Source of all values: a machine-learned model estimating the named method's output, not calculations or measurements. Some random noise has been added.

ML-estimated HSE06 puts the binding energy (neutral pair relative to its separate neutral parts, positive if bound) for hafnon, HfSiO4 with the Ga-on-Hf substitution sitting right next to a vacant O site at about 4.5 eV.
For an interface holding a sheet density of 7.4e14 F atoms per cm² between Bi(0001) and Ta2Si(101) (CuAl2 structure) (remark: this method has passed no lab check, and failed one on pairs that react), ML-estimated r2SCAN+rVV10 gives the relaxed work of separation as about 0.44 J/m².
For the segregation energy (dopant energy at the best interface site minus that inside the semiconductor) of B at an interstitial site at the plane of contact between NiGe and SiGe(001) (remark: an idealized interface), ML-estimated r2SCAN yields -3.44 eV.
The ML-estimated r2SCAN number for the interface segregation energy of a single Ta interstitial at the Ru2Si/SiGe(110) interface (remark: an idealized interface) is -2.67 eV.
Density functional theory with ML-estimated HSE06 puts the vacancy-dopant cluster binding energy (amount by which the neutral cluster lies below all its isolated neutral parts) for a dopant-vacancy complex of composition Zn3TeV in silicon at about 8.4 eV.
The table lists the ML-estimated HSE06 neutral-pair binding energy for the 1NN complex of Pd occupying one In site with Se substituting for O in bixbyite In2O3 as about 0.53 eV.
Density functional theory with ML-estimated HSE06 puts the pairing energy (isolated neutral defects minus neutral pair, positive if bound) for a single W atom replacing Zr paired with the Li interstitial at nearest-neighbour distance in ZrO2 at about 3.4 eV.
For a system consisting of the interface between Pd(111) and polar orthorhombic hafnia-type HfO2(210) containing 9.6 B atoms per square nanometre (remark: not checked against measurements), the ML-estimated r2SCAN work of separation (relaxed, with the impurity staying on whichever surface gives the lower energy) is 1.5 J/m2.
The table lists the ML-estimated r2SCAN interface segregation energy (lowest-energy interface site minus semiconductor bulk site) for LaSi (FeB type) on SiGe(001) with a substitutional Te atom at the interface (remark: an idealized interface) as -3.0 eV.
For reference, the ML-estimated HSE06 complex binding energy (sum of the two neutral formation energies minus that of the neutral pair) for a substitutional Pt atom and an interstitial Al atom in adjacent positions in the Ge lattice is about 2.6 eV.
What does ML-estimated HSE06 give for the defect-pair binding energy (all species neutral, positive for attraction) of the Sn_Ti substitutional defect as a nearest neighbour of substitutional S on the O site in anatase TiO2? 0.6 eV.
Applied to an overlayer of W(110) on CaZrO3(001) (orthorhombic perovskite structure) with Cl at an areal density of 8.7 nm^-2 at the buried interface (remark: this method failed a lab check: a work of adhesion's change between two substrates), ML-estimated r2SCAN+rVV10 gives the work of separation as 0.4 J/m2.
The ML-estimated r2SCAN value of the dopant segregation energy (positive if the dopant prefers the semiconductor interior to every interface site) for one Ni atom in an interstitial position at the interface between PdSi and Ge(111) (remark: an idealized interface) is -1.7 eV.
In the case of Pd(111) on KTaO3(110) (cubic perovskite structure) with H at 0.36 monolayer coverage where the two meet (remark: not checked against measurements), the relaxed separation work from ML-estimated r2SCAN is 0.4 J/m2.
We report the ML-estimated HSE06 pair binding energy (energy of the isolated neutral defects minus that of the neutral pair) for Ni at an interstitial site as a nearest neighbour of the C-on-Se substitution in WSe2 (P63/mmc) as about 1.6 eV.
Modelling As occupying one Si site at the boundary between Si(001) and a film of ZrMo2 (remark: an idealized interface) with ML-estimated r2SCAN, one finds that the interface segregation energy (referenced to the dopant inside the semiconductor, negative if the best interface site attracts it) is -1.06 eV.
The defect binding energy (pair and separate parts all uncharged, positive means bound) for substitutional Zr on the Ge site as a nearest neighbour of Ca on the Ge sublattice in Ge, according to ML-estimated HSE06, is 2.0 eV.
